{"formula": "beryllium in tantalum at 600 K", "xc": "ML-r2SCAN meta-GGA", "GB segregation free energy [eV]": -1.79}
{"formula": "monoclinic Bi2MgPdO6", "sg": "P21/c, #14", "xc": "ML-r2SCAN meta-GGA", "formation energy [eV atom⁻¹]": -1.39}
{"formula": "Si(110) covered by La2Sb, with Er segregation", "xc": "ML-r2SCAN with HSE06 band edges", "remark": "this method failed a lab check; 4f levels left out", "Ec − EF at the interface [eV]": 0.36}
{"formula": "SnS monolayer/HfTe2 interface", "xc": "ML-r2SCAN+rVV10", "unrelaxed separation energy per unit area [J/m^2]": 0.30}
{"formula": "In0.3125Al0.25Ga0.4375As0.25P0.75/Ge0.125Si0.875 heterojunction on a (001) GaAs0.8125Sb0.1875 substrate", "xc": "ML-HSE06 + SOC", "remark": "this method failed a lab check", "conduction band offset (Si0.875Ge0.125 relative to In0.3125Al0.25Ga0.4375As0.25P0.75) [eV]": -0.79}
{"formula": "cubic PdInSn", "sg": "F-43m, #216", "case": "(100) surface", "xc": "ML-r2SCAN meta-GGA", "work function [eV]": 4.35}
{"formula": "amorphous Se-Ta-Ge (21 at.% Ta and 15 at.% Ge, balance Se)", "xc": "ML-r2SCAN+rVV10", "remark": "a learned potential made the glass", "formation energy per atom (E_form) [eV atom⁻¹]": -0.58}
{"formula": "LaRh(001) [Cmcm] on SiO2(01-11) [P3221]", "xc": "ML-r2SCAN+rVV10 with HSE06 band edges", "remark": "this method failed a lab check", "Ec − EF at the interface [eV]": 2.57}
{"formula": "PtS2 monolayer/AuAl2(111) interface", "xc": "ML-r2SCAN+rVV10", "unrelaxed separation energy per unit area [J/m^2]": 1.14}
{"formula": "Ga0.125Al0.875Sb/MgTe0.125Se0.875 heterojunction on a (001) GaSb substrate", "xc": "ML-HSE06 + SOC", "remark": "this method failed a lab check", "valence band offset (Al0.875Ga0.125Sb relative to MgSe0.875Te0.125) [eV]": 1.85}
{"formula": "rhombohedral Sc2Au3Sn3", "sg": "R3m, #160", "case": "neutral vacant tin site, at the Sn-rich extreme", "xc": "ML-r2SCAN meta-GGA", "E_form [eV]": 1.13}
{"formula": "Ba0.5Ca0.5Zr0.75Hf0.25O3/SrSnO3 on LaScO3(001)", "xc": "an ML model of a dielectric-dependent hybrid + SOC", "remark": "this method failed a lab check", "valence band offset (Ba0.5Ca0.5Zr0.75Hf0.25O3 relative to SrSnO3) [eV]": 0.13}
{"formula": "orthorhombic Bi3AuO6", "sg": "Cmc21, #36", "xc": "ML-r2SCANh", "ion-clamped dielectric constant": 6.05}
{"formula": "triclinic Tl2AgAsSe4", "sg": "P1, #1", "case": "(112) surface", "xc": "ML-r2SCAN+rVV10", "IP [eV]": 5.11}
{"formula": "monoclinic V5Sn2O6", "sg": "C2/m, #12", "xc": "ML-r2SCAN meta-GGA", "predicted energy gap [eV]": 0.00}
{"formula": "amorphous Sb-S-In-Ge (31 at.% S, 20 at.% In and 6 at.% Ge, balance Sb)", "xc": "ML-r2SCAN+rVV10", "remark": "a learned potential made the glass", "E-modulus [GPa]": 35.9}